Within ML-r2SCAN, an amorphous SiO2–HfO2 dielectric stack incorporating a layer of Sn–Zr–O with cation fractions of 50% Sn and 50% Zr (remark: a learned potential made the glass; this method failed a lab check; the HfO2 is largely crystalline) is found to have a threshold voltage shift of -0.101 V.
Within ML-r2SCAN, SiO2/HfO2 (amorphous, dipole layer: Ce oxide) (remark: a learned potential made the glass; this method failed a lab check; the HfO2 is largely crystalline) is found to have a threshold voltage shift of -0.486 V.
an amorphous SiO2–HfO2 dielectric stack incorporating a layer of Ho–In–O with cation fractions of 50% Ho and 50% In was studied in ML-r2SCAN (remark: a learned potential made the glass; this method failed a lab check; the HfO2 is largely crystalline), where its threshold voltage shift equals -0.225 V.
an amorphous SiO2–HfO2 dielectric stack incorporating a layer of Be–Ra–O with cation fractions of 75% Be and 25% Ra was studied in ML-r2SCAN (remark: a learned potential made the glass; this method failed a lab check; the HfO2 is largely crystalline), where its threshold voltage shift equals -0.353 V.
amorphous SiO2/HfO2 with an oxide layer of 50% B and 50% Sr was studied in ML-r2SCAN (remark: a learned potential made the glass; this method failed a lab check; the HfO2 is largely crystalline), where its threshold voltage shift equals -0.783 V.
an amorphous SiO2–HfO2 dielectric stack incorporating a layer of Ca–Ta–O with cation fractions of 75% Ca and 25% Ta was studied in ML-r2SCAN (remark: a learned potential made the glass; this method failed a lab check; the HfO2 is largely crystalline), where its threshold voltage shift equals -0.703 V.
Within ML-r2SCAN, an amorphous SiO2–HfO2 dielectric stack incorporating a layer of Ta–Mg–O with cation fractions of 50% Ta and 50% Mg (remark: a learned potential made the glass; this method failed a lab check; the HfO2 is largely crystalline) is found to have a threshold voltage shift of -0.176 V.
Within ML-r2SCAN, SiO2/HfO2 (amorphous, dipole layer: Sb oxide) (remark: a learned potential made the glass; this method failed a lab check; the HfO2 is largely crystalline) is found to have a threshold voltage shift of -0.272 V.